According to ML-r2SCAN+U, CaAcPuO6 (calcium actinium plutonium oxide) (space group P-31c) (remark: without LO-TO splitting) has a highest Γ-point phonon frequency of 698 cm⁻¹. According to ML-r2SCAN+rVV10, rhombohedral NaInSe2(01-12) covered by PbFCl-type LaSF(001) (remark: this method failed a lab check) has a W_sep of 0.44 J/m2. At the ML-r2SCAN+U and HSE06 level, Sr3Co4Ni2O12 (strontium cobalt nickel oxide) (space group P1) shows a low-frequency dielectric constant of 12.3. At the ML-r2SCAN level, Nb2AlB6 (niobium aluminum boride) (space group P6/mmm) (remark: without LO-TO splitting) shows a highest Γ-point phonon frequency of 857 cm⁻¹. According to ML-r2SCAN, RhCuSn (space group Cmcm) has a plasma energy of 5.11 eV. At the ML-r2SCAN level, C and H on each other's sites in C26H38N2 (space group P-1) (charge: 0) shows a site-exchange energy for two neighboring atoms of 1.00 eV. According to ML-r2SCAN, the (100) facet of HfCoB2 (hafnium cobalt boride) (space group Pnma) has an E_vac − E_F of 3.69 eV. According to ML-r2SCAN+rVV10, B10H6ClN3S (space group P-1) has an effective mass of holes of 5.7 m₀.